The (01$\bar{1}$2) surface plane of Y$_5$Co$_2$Si$_{10}$B$_{15}$ (R$\bar{3}$m) was studied in ML-r2SCAN, where its E$_{vac}$ − E$_F$ equals 4.2 eV. Within ML-r2SCAN, the (010) surface of Mn6CoSnGe2 (Cmcm) is found to have an E$_{vac}$ − E$_F$ of 4.2 eV. Within ML-r2SCAN, the (01$\bar{1}$2) surface plane of CsAlWSi$_2$N$_5$ (P3) is found to have an E$_{vac}$ − E$_F$ of 3.0 eV. Within ML-r2SCAN, the (1 0 1) surface plane of ErMg$_6$ (P4/nbm) is found to have an E$_{vac}$ − E$_F$ of 3.6 eV. Within ML-r2SCAN, the (1 1 2) surface plane of Zr$_2$BeGa (P4/mmm) is found to have an E$_{vac}$ − E$_F$ of 3.8 eV. The (10$\bar{1}$2) surface plane of Sc$_3$Sb$_2$O (P$\bar{3}$m1) was studied in ML-r2SCAN, where its E$_{vac}$ − E$_F$ equals 3.6 eV. Within ML-r2SCAN, the (1 3 0) surface plane of Hf$_4$C$_2$P (Cmcm) is found to have an E$_{vac}$ − E$_F$ of 3.7 eV. Within ML-r2SCAN, the (10$\bar{1}$1) surface plane of YNiSb (P6$_3$/mmc) is found to have an E$_{vac}$ − E$_F$ of 3.1 eV. The (2 0 $\bar{1}$) surface plane of Sc$_5$C (C2/m) was studied in ML-r2SCAN, where its E$_{vac}$ − E$_F$ equals 3.6 eV. The (1 1 0) surface plane of Au$_2$CdZn (P4/mmm) was studied in ML-r2SCAN, where its E$_{vac}$ − E$_F$ equals 4.6 eV. Within ML-r2SCAN, the (010) surface of Th2V7As3C4 (Cmm2) is found to have an E$_{vac}$ − E$_F$ of 3.6 eV. Within ML-r2SCAN+rVV10, the (10$\bar{1}$0) surface plane of Ra$_3$La$_2$Au$_3$ (P6$_3$/mcm) is found to have an E$_{vac}$ − E$_F$ of 2.5 eV.